# Machine-learning estimates for known or invented materials (not simulated directly)

* Pd$_{2}$Ag$_{4}$Au$_{5}$ in #164: ML-DFT-r2SCAN ω$_{p}$ 6.63 eV
* Ga$_{0.5625}$In$_{0.4375}$As–Ga$_{0.0625}$Al$_{0.9375}$As heterointerface grown on Ga$_{0.25}$Al$_{0.75}$As(001): ML-HSE06 + spin-orbit coupling (remark: this method failed a lab check) CBM of Al$_{0.9375}$Ga$_{0.0625}$As relative to In$_{0.4375}$Ga$_{0.5625}$As 0.50 eV
* Ta$_{3}$N$_{5}$(001) covered by AgScSe$_{2}$(0001), lattice match 2: ML-r²SCAN+rVV10 with HSE06 band edges VBM of AgScSe$_{2}$ relative to Ta$_{3}$N$_{5}$ 0.68 eV
* TmTlO3 in F-43m, (110) surface: ML-r²SCAN+rVV10 γ$_{surf}$ 1.19 J/m²
* Tl in Ni at 600 K: ML-DFT-r2SCAN free energy of grain boundary segregation -0.98 eV
* RhBSe$_{3}$ in #62, (100) face: ML-r²SCAN+D4 valence band maximum below the vacuum level 5.45 eV
* Na2Li4GeSbS2 in P3m1: ML-DFT-r2SCAN K$_{0}$ 33.5 GPa
* AgTeSeI in #14: ML-DFT-HSE06 estimated E$_{gap}$ 1.54 eV
* EuGd$_{2}$Se$_{4}$ in #58: ML-r²SCAN+rVV10 (remark: without LO-TO splitting) highest optical phonon frequency at Γ 204 1/cm
* ZrNp7Cr8Ag8S32 in Imma, (100) surface: ML-DFT-r2SCAN γ$_{surf}$ 0.69 J/m²
* crystalline Ta$_{3}$SrN$_{4}$/a-Al$_{2}$O$_{3}$ interface, with 4.5 interfacial O atoms per nm²: ML-DFT-r2SCAN (remark: a learned potential made the glass) rigid work of separation 3.53 J/m²
* CuZn(110) on Sr-ended SrSnO3(010) (orthorhombic perovskite structure): ML-r²SCAN+rVV10 with HSE06 band edges n-type Schottky barrier 0.63 eV
* La$_{2}$InGaSe$_{5}$ in #36, at a temperature of 300 K: ML-r²SCAN+rVV10 k$_{L}$ (no isotope scattering) 1.08 W/m·K
* film of a-Nb$_{0.8}$Tb$_{0.2}$O$_{2.3}$ on Si: ML-r²SCAN with hybrid band edges, after melting in r²SCAN (remark: this method failed a lab check; 4f levels left out) CBM of Nb$_{0.8}$Tb$_{0.2}$O$_{2.3}$ relative to Si 0.33 eV
* KCeNbO5 in C2/c: ML-DFT-r2SCAN ε$_{∞}$ 4.02
* Zr6Ru6OsAl in C2/m, (110) surface: ML-DFT-r2SCAN work function 3.72 eV
* Hf3Mn2V6Fe6Ni6 in P4mm: ML-DFT-r2SCAN ω$_{p}$ 2.81 eV
* Cs$_{6}$TaNb$_{3}$O$_{14}$ in #166: ML-DFT-r2SCAN shear modulus G 13.2 GPa
* ordered Hg$_{0.5}$Cd$_{0.5}$Te in #115, interstitial hydrogen atom (H$_\text{i}$): an ML model of the study of a defect (r²SCAN+rVV10, against HSE06's band edges) (remark: further charges may be stable) defect formation energy at mid-gap under the most favorable growth conditions 1.42 eV
* C$_{16}$H$_{14}$NPS$_{2}$ in #194: ML-r²SCAN+rVV10 estimated E$_{gap}$ 2.82 eV
* SrLaCaTaO6 in P21, (100) surface: ML-DFT-r2SCAN valence band maximum below the vacuum level 5.57 eV
* TiAs$_{2}$ bilayer: ML-r²SCAN+rVV10 (remark: this method failed a lab check) interfacial work of separation 0.433 J/m²
* NdAuAl in Pnma, (001) surface: ML-DFT-r2SCAN γ$_{surf}$ 1.33 J/m²
* Nb$_{3}$Au$_{2}$ contact on InP(110): ML-DFT-r2SCAN interfacial energy 0.22 J/m²
* glassy Al$_{0.49}$Si$_{0.24}$Hf$_{0.23}$Zr$_{0.04}$O$_{1.755}$: ML-DFT-r2SCAN (remark: a learned potential made the glass) static relative permittivity ε$_{r}$ 9.7
* TaBe4V9S11 in Pmc21: ML-DFT-r2SCAN shear modulus G 71 GPa
* LiPdH$_{3}$ in #221, (221) face: ML-DFT-r2SCAN work function 4.19 eV
* amorphous Co73Fe14Ta13: ML-DFT-r2SCAN (remark: a learned potential made the glass) density (d) 10.35 g cm⁻³
* Cd$_{2}$(CrO$_{4}$)(OH)$_{2}$ in #15, (101) face: ML-DFT-r2SCAN γ$_{surf}$ 0.40 J/m²
* RbPbBiF$_{6}$ in #8: ML-r²SCAN+U effective mass of a hole (m*$_{h}$) 3.8 m₀
* glassy Zn$_{0.22}$S$_{0.78}$: ML-DFT-r2SCAN (remark: a learned potential made the glass) static relative permittivity ε$_{r}$ 7.44
* BaNbO$_{3}$ in #12, (11-1) face: an ML model of the study of adsorption in HSE06+D4 (starting from r²SCAN's structures) H adsorption energy (HSE06+D4) -0.66 eV